1. tetragonal Na7Ti16O32 in No. 121: ML-r2SCAN meta-GGA ħω_p (r²SCAN) 0.78 eV
2. PbP7 in P21/c, (011) surface: ML-RPBE ΔE_H (RPBE) 0.43 eV
3. Pm-3m AuZn(100) on I-42d CdSnP2(110): ML-r2SCAN+rVV10 with HSE06 band edges (remark: this method failed a lab check) Schottky barrier Φn 0.41 eV
4. P4/mbm Mo3B2(100) on P63/mmc AgAlO2(10-10): ML-r2SCAN+rVV10 (remark: this method failed a lab check) ideal work of separation 2.33 J/m^2
5. orthorhombic Cr3Al2B2 in No. 65: ML-r2SCAN meta-GGA predicted band-gap energy 0.00 eV
6. monoclinic MnFeF4 in No. 14, at 300 K: ML-r2SCAN+U kL (no isotope scattering) 4.9 W/(m·K)
7. AgNbO3/SrHfO3 heterojunction on a (001) Sr0.5Pb0.5HfO3 substrate: an ML model of a dielectric-dependent hybrid + spin-orbit coupling (remark: this method failed a lab check) valence band offset of AgNbO3 with respect to SrHfO3 1.24 eV
8. a-Si0.56Mg0.3Ti0.14OxNy (N/(N+O) = 0.31): an ML model of a learned potential mass per unit volume 2.86 g cm⁻³
9. triclinic barium hexafluoroarsenate in No. 1, Si_As center: ML-r2SCAN+rVV10 with HSE06 band edges (remark: further charges may be stable) (0/−1) thermodynamic transition level above the valence band edge 3.91 eV
10. face-centered cubic platinum, dilute Mn impurity: ML-r2SCAN meta-GGA solution enthalpy referenced to the pure solute element -2.15 eV
11. Mg2Ge3O8 in C2/m: ML-r2SCAN meta-GGA (remark: without LO-TO splitting) ω_max(Γ) 747 cm-1
12. Na2Pb(OH)6 in R-3: ML-HSE06 hybrid DFT electronic dielectric constant 2.79
13. hexagonal CoNiAs in No. 189, (11-20) surface plane: ML-r2SCAN meta-GGA vacuum work function 4.62 eV
14. AuAl2 on GaAs(110): ML-r2SCAN meta-GGA interface energy E_int 0.92 J/m^2
15. tetragonal Sn8As in No. 139, (301) surface plane: ML-RPBE ΔE_O (RPBE) 0.66 eV
16. Pd3P on 6H-SiC(000-1): ML-r2SCAN meta-GGA interface energy E_int 1.10 J/m^2